Crystal; Theory; E_c − E_F at the interface [eV]
Ag(001) on LiF(110) (rock salt structure); ML-r²SCAN+rVV10 with HSE06 band edges; 5.96
Pb(111) on MgGa2O4(001) (spinel structure); ML-r²SCAN+rVV10 with HSE06 band edges; 1.31